Machine-learning estimates, not calculations

Task: estimate the ML-r2SCAN+rVV10 result for P21212 Pd7Se4(010) on Fm-3m Al(100).
Answer: ideal work of separation (W<sub>sep</sub>) 3.1 J/m²

Q: What does ML-r2SCAN+rVV10 give for P-43m Cu<sub>3</sub>TaS<sub>4</sub>(100) with a Fm-3m Ir<sub>2</sub>P(100) overlayer (remark: this method failed a lab check: work of separation)?
A: The ideal work of separation (W<sub>sep</sub>) is 1.6 J/m².

Q: What does ML-r2SCAN+rVV10 give for Imm2 Cu2SnTe3(010) on F-43m AlSb(110) (remark: this method failed a lab check: work of separation)?
A: The ideal work of separation (W<sub>sep</sub>) is 1.1 J/m².

Q: What does ML-r2SCAN+rVV10 give for P-6m2 GaSe(0001) with an I4/mcm Cr<sub>5</sub>B<sub>3</sub>(112) overlayer (remark: this method failed a lab check: work of separation)?
A: The ideal work of separation (W<sub>sep</sub>) is 1.5 J/m².

Task: estimate the ML-r2SCAN+rVV10 result for Fd-3m LaNi<sub>2</sub>(100) with an I4<sub>1</sub>md NbP(001) overlayer.
Answer: ideal work of separation (W<sub>sep</sub>) 3.3 J/m²

Q: What does ML-r2SCAN+rVV10 give for Pbcm CaNb<sub>2</sub>O<sub>4</sub>(100) with a F-43m LiAlSi(100) overlayer?
A: The ideal work of separation (W<sub>sep</sub>) is 1.5 J/m².

Q: What does ML-r2SCAN+rVV10 give for P-31c Ti3O(0001) on Pm-3m HfRu(111)?
A: The ideal work of separation (W<sub>sep</sub>) is 5 J/m².

Task: estimate the ML-r2SCAN+rVV10 result for I4/mcm Cr5B3(101) on R-3m Ba3V2O8(01-12) (remark: this method failed a lab check: work of separation).
Answer: ideal work of separation (W<sub>sep</sub>) 1.6 J/m²

Q: What does ML-r2SCAN+rVV10 give for Pm-3m Sr<sub>3</sub>BiN(110) with a Fm-3m LaMg<sub>3</sub>(100) overlayer (remark: this method failed a lab check: work of separation)?
A: The ideal work of separation (W<sub>sep</sub>) is 0.9 J/m².

Q: What does ML-r2SCAN+rVV10 give for Immm V3B4(001) on P63/mmc InGaO3(10-12) (remark: this method failed a lab check: work of separation)?
A: The ideal work of separation (W<sub>sep</sub>) is 3.3 J/m².

Q: What does ML-r2SCAN+rVV10 give for TiN(001) on LaGaO3(010) (orthorhombic perovskite structure) (remark: this method failed a lab check: a work of adhesion's change between two substrates)?
A: The separation work is 3 J/m².

Q: What does ML-r2SCAN+rVV10 give for Fd-3m Si(111) with a Cmcm Hf<sub>3</sub>AlN(001) overlayer (remark: this method failed a lab check: work of separation)?
A: The ideal work of separation (W<sub>sep</sub>) is 3 J/m².

Task: estimate the ML-r2SCAN+rVV10 result for I4/mmm MoSi<sub>2</sub>(001) with a P4/mbm V<sub>3</sub>B<sub>2</sub>(201) overlayer.
Answer: ideal work of separation (W<sub>sep</sub>) 4 J/m²

Q: What does ML-r2SCAN+rVV10 give for P6<sub>3</sub>/mmc Nb<sub>2</sub>GaC(0001) with a Cmmm Nb<sub>5</sub>B<sub>6</sub>(010) overlayer?
A: The ideal work of separation (W<sub>sep</sub>) is 4.7 J/m².

Q: What does ML-r2SCAN+rVV10 give for P4<sub>2</sub>/mnm SnO<sub>2</sub>(110) with a Fm-3m Cu(111) overlayer (remark: this method failed a lab check: work of separation)?
A: The ideal work of separation (W<sub>sep</sub>) is 1.7 J/m².

Task: estimate the ML-r2SCAN+rVV10 result for I4/mcm Mo<sub>5</sub>Si<sub>3</sub>(101) with a P6<sub>3</sub>/mmc Nb<sub>4</sub>AlC<sub>3</sub>(0001) overlayer.
Answer: ideal work of separation (W<sub>sep</sub>) 4.4 J/m²

Q: What does ML-r2SCAN+rVV10 give for Cmcm HfTe<sub>5</sub>(010) with a P6/mmm TiB<sub>2</sub>(10-11) overlayer?
A: The ideal work of separation (W<sub>sep</sub>) is 0.8 J/m².

Q: What does ML-r2SCAN+rVV10 give for Ir(001) deposited on OsO<sub>2</sub>(101) (remark: this method has passed no lab check, and failed one on pairs that react)?
A: The separation work is 3.2 J/m².

Task: estimate the ML-r2SCAN+rVV10 result for P63/mmc Hf3Al3C5(0001) on F-43m AlP(111)A (remark: this method failed a lab check: work of separation).
Answer: ideal work of separation (W<sub>sep</sub>) 1.7 J/m²

Q: What does ML-r2SCAN+rVV10 give for P2<sub>1</sub>/m V<sub>2</sub>O<sub>5</sub>(001) with a R-3m RbNdS<sub>2</sub>(0001) overlayer?
A: The ideal work of separation (W<sub>sep</sub>) is 0.6 J/m².

Q: What does ML-r2SCAN+rVV10 give for Immm K<sub>2</sub>PtS<sub>2</sub>(011) with a P4/mmm TiAl(110) overlayer (remark: this method failed a lab check: work of separation)?
A: The ideal work of separation (W<sub>sep</sub>) is 0.7 J/m².

Q: What does ML-r2SCAN+rVV10 give for I4/mmm HfH<sub>2</sub>(101) with a P6<sub>3</sub>/mmc WB<sub>2</sub>(0001) overlayer?
A: The ideal work of separation (W<sub>sep</sub>) is 3.9 J/m².

Task: estimate the ML-r2SCAN+rVV10 result for I-42d CuBSe<sub>2</sub>(101) with a P4/mmm FePd(001) overlayer (remark: this method failed a lab check: work of separation).
Answer: ideal work of separation (W<sub>sep</sub>) 2.7 J/m²

Task: estimate the ML-r2SCAN+rVV10 result for P4/nmm ZrS(001) on R-3m Ge4As2Te7(0001) (remark: this method failed a lab check: work of separation).
Answer: ideal work of separation (W<sub>sep</sub>) 0.5 J/m²

Task: estimate the ML-r2SCAN+rVV10 result for P6<sub>3</sub>/mmc Pt<sub>2</sub>B(0001) with a Pm-3m SrMg(100) overlayer.
Answer: ideal work of separation (W<sub>sep</sub>) 3.1 J/m²

Task: estimate the ML-r2SCAN+rVV10 result for Fm-3m CaSe(100) with a P4/nmm NdOBr(001) overlayer.
Answer: ideal work of separation (W<sub>sep</sub>) 0.5 J/m²

Task: estimate the ML-r2SCAN+rVV10 result for Pnma Mg<sub>2</sub>SiO<sub>4</sub>(010) with an Im-3m Nb(110) overlayer (remark: this method failed a lab check: work of separation).
Answer: ideal work of separation (W<sub>sep</sub>) 1.6 J/m²

Task: estimate the ML-r2SCAN+rVV10 result for I-42d MgSiAs<sub>2</sub>(110) with a Pnma Cs<sub>2</sub>S(001) overlayer.
Answer: ideal work of separation (W<sub>sep</sub>) 0.5 J/m²

Task: estimate the ML-r2SCAN+rVV10 result for Pnnm Pd<sub>2</sub>B(101) with a P4/mbm Hf<sub>3</sub>Si<sub>2</sub>(100) overlayer.
Answer: ideal work of separation (W<sub>sep</sub>) 3.8 J/m²

Q: What does ML-r2SCAN+rVV10 give for Pm-3m SmRh(110) with a Pm-3m HfRu(100) overlayer?
A: The ideal work of separation (W<sub>sep</sub>) is 3.8 J/m².

Q: What does ML-r2SCAN+rVV10 give for Fm-3m GeTe(110) with a F-43m TiPtGe(110) overlayer?
A: The ideal work of separation (W<sub>sep</sub>) is 1.9 J/m².

Task: estimate the ML-r2SCAN+rVV10 result for P6<sub>3</sub>/mmc Na<sub>3</sub>P(0001) with a P6<sub>3</sub>/mcm Zr<sub>5</sub>Al<sub>3</sub>C(0001) overlayer (remark: this method failed a lab check: work of separation).
Answer: ideal work of separation (W<sub>sep</sub>) 1.7 J/m²